Within ML-r²SCAN, a (310)-oriented ZnTl2F4 surface in Fd-3m, No. 227 is found to have an E_vac − E_VBM of 6.08 eV.

The (30-32) surface of Mg6CoIn2 in P-62m was studied in ML-r²SCAN, where its E_surf equals 0.80 J/m².

Within ML-r2SCAN, quasi-harmonic to first order, NiGe4 in P63/mcm, No. 193 is found to have a direction-averaged linear expansion coefficient αL(300 K) computed with the r2SCAN functional of 14.8 ×10⁻⁶ K⁻¹.

Pt12Ti in Im-3, No. 204 was studied in ML-r²SCAN, where its bulk modulus K equals 258 GPa.

CuGaSe2(110) covered by Ti5Te4(110) was studied in ML-r2SCAN+rVV10 (remark: this method failed a lab check), where its ideal work of separation equals 0.53 J/m².

Within ML-r²SCAN, the vanadium–manganese anti-site defect pair in OsCu3V5Al6Mn7 in P4mm, No. 99 (charge: 0) is found to have a defect formation energy E_form of a closely spaced antisite pair of -0.14 eV.

Within ML-HSE, Li on Mg's site in Cu2MgSiSe4 in Pmn21 (remark: further charges may be stable) is found to have an ε(0/1−) − Ev of 0.08 eV.

Within ML-r²SCAN, the neutral V(Sc) defect in Sc4Se in R-3m, No. 166 (under scandium-rich conditions) is found to have a formation energy of 1.52 eV.

LiGaHf2O6 in Pc was studied in ML-r2SCAN+rVV10, where its formation energy from the elements equals -3.17 eV atom⁻¹.

a ScNiGa2/c-BN(110) Schottky contact was studied in ML-r2SCAN with HSE06 band edges (remark: this method failed a lab check), where its n-type Schottky barrier height equals 2.83 eV.

The Cl(i) defect in CdCsCl3 in Pnma, No. 62 (growth conditions giving the lowest defect formation energy) was studied in ML-r2SCAN+rVV10 with HSE06 band edges (remark: further charges may be stable), where its formation energy with the Fermi level at midgap equals 2.02 eV.

Within ML-r2SCAN+rVV10, CaAl4O7(11-1) covered by CuAl2(101) (remark: this method failed a lab check) is found to have an ideal work of separation of 1.42 J/m².

Within ML-r2SCAN+rVV10, amorphous Si72Zr20N8 oxide (remark: a learned potential made the glass) is found to have a formation energy of -3.01 eV atom⁻¹.

Cd0.875Mg0.125Se/AlSb on InP(001) was studied in ML-HSE06 + spin-orbit coupling (remark: this method failed a lab check), where its hole barrier from Cd0.875Mg0.125Se into AlSb equals -1.43 eV.

Ti5SrO11 in Pnma, No. 62 (at a temperature of 300 K) was studied in ML-r²SCAN, where its lattice thermal conductivity κ_pure of isotopically pure material equals 2.60 W m⁻¹ K⁻¹.

Within ML-r²SCAN, NiTi4Zr in Im-3m, No. 229 is found to have a free-carrier plasma frequency of 3.21 eV.

Within ML-r2SCAN, without spin-orbit coupling, over all directions, Ag7Ga3TeS11 in P1, No. 1 is found to have an electron band mass of 0.33 m0.

Within ML-r²SCAN, Pt8Ni2Ge in C2/m, No. 12 is found to have a formation energy from the elements of -0.13 eV atom⁻¹.

amorphous Si84Y11La5 oxide was studied in ML-r²SCAN (remark: a learned potential made the glass), where its formation energy equals -3.04 eV atom⁻¹.

Within ML-r²SCAN, glassy In0.66Te0.14As0.11S0.09 (remark: a learned potential made the glass) is found to have a static dielectric constant of 30.0.

glassy Se0.61Te0.21Ge0.18 was studied in ML-r2SCAN+rVV10 (remark: a learned potential made the glass), where its Young's modulus equals 14.8 GPa.

a (211)-oriented ZnY surface in Pm-3m, No. 221 was studied in ML-RPBE, where its nitrogen adsorption energy calculated with the RPBE functional equals -1.71 eV.

a (11-20)-oriented AlSrGeH surface in P3m1, No. 156 was studied in ML-r2SCAN+rVV10, where its E_vac − E_VBM equals 4.11 eV.

LaAl0.75Sc0.25O3/PbTiO3 on KTaO3(001) was studied in an ML model of a dielectric-dependent hybrid + spin-orbit coupling (remark: this method failed a lab check), where its electron barrier from LaAl0.75Sc0.25O3 into PbTiO3 equals -2.48 eV.